Estimates from a network trained on simulations for real and hypothetical materials (not calculations):

| crystal | theory | remark | n-type Schottky barrier height [eV] |
|---|---|---|---|
| BAs(110) with a LaSn<sub>3</sub>(100) overlayer | ML-r²SCAN+rVV10 with HSE06 band edges | this method failed a lab check | 1.50 |
| B<sub>6</sub>O(10-11) with a Ti<sub>2</sub>GaC(0001) overlayer | ML-r²SCAN+rVV10 with HSE06 band edges | this method failed a lab check | 0.98 |
| Ba<sub>5</sub>Sb<sub>4</sub>(100) with a TaB<sub>2</sub>(10-11) overlayer | ML-r²SCAN+rVV10 with HSE06 band edges | this method failed a lab check | 0.24 |
| Sr<sub>3</sub>GaN<sub>3</sub>(0001) with a MgAg(110) overlayer | ML-r²SCAN+rVV10 with HSE06 band edges | this method failed a lab check | -0.36 |